{"compound": "Ag₂CaGeS₄", "space_group": "I222, orthorhombic", "system": "(100) surface", "method": "ML-r2SCAN+rVV10", "ionization potential [eV]": 5.52}
{"compound": "AuRbS₂SeU", "space_group": "Cmcm, orthorhombic", "system": "(010) surface", "method": "ML-r2SCAN+rVV10", "ionization potential [eV]": 2.38}
{"compound": "F₂Ni", "space_group": "P4₂/mnm, tetragonal", "system": "(110) surface", "method": "ML-r²SCAN", "ionization potential [eV]": 7.31}
{"compound": "K2TlNpS4", "space_group": "P2/m", "system": "(001) surface", "method": "ML-r2SCAN+rVV10", "ionization potential [eV]": 3.57}
{"compound": "Np2Ta2Mo4WSO28", "space_group": "I-4", "system": "(100) surface", "method": "ML-r²SCAN", "ionization potential [eV]": 7.53}
{"compound": "K₂MoO₄", "space_group": "C2/m, monoclinic", "system": "(405̄) surface", "method": "ML-r²SCAN", "ionization potential [eV]": 6.36}
{"compound": "MgMnSe₄Sn₂", "space_group": "I4̄2m, tetragonal", "system": "(001) surface", "method": "ML-r2SCAN+rVV10", "ionization potential [eV]": 4.91}
{"compound": "C₁₃H₁₄Co", "space_group": "Pc, monoclinic", "system": "(010) surface", "method": "ML-r2SCAN+rVV10", "ionization potential [eV]": 3.77}